AuGa/diamond(001) | ML-DFT (r2SCAN) | interface energy: 4.13 J/m²
Pt$_5$Ga$_3$/ZnS(001) | ML-DFT (r2SCAN) | interface energy: 1.01 J/m²
ZrC/ZnS(110) | ML-DFT (r2SCAN) | interface energy: 0.02 J/m²
Au$_3$In/BeTe(110) | ML-DFT (r2SCAN) | interface energy: 0.52 J/m²
Nb$_3$Sn/ZnO(0001) | ML-DFT (r2SCAN) | interface energy: -1.49 J/m²
PtSn4 on Ge(001) | ML-DFT (r2SCAN) | interface energy: 0.64 J/m²
Ta$_2$Co/AlGaSb$_2$(110) | ML-DFT (r2SCAN) | interface energy: 0.83 J/m²
Rh3Te2 on Si(111) | ML-DFT (r2SCAN) | interface energy: -1.09 J/m²
NbAu2 on c-BN(110) | ML-DFT (r2SCAN) | interface energy: 3.69 J/m²
EuSi$_2$/Si(111), with Zr segregated at the interface | ML-DFT (r2SCAN) | interface energy: 0.32 J/m²
Ag$_3$Sn/InGaP$_2$(110) | ML-DFT (r2SCAN) | interface energy: 0.61 J/m²
PdH/CdSe(10$\bar{1}$0) | ML-DFT (r2SCAN) | interface energy: 0.35 J/m²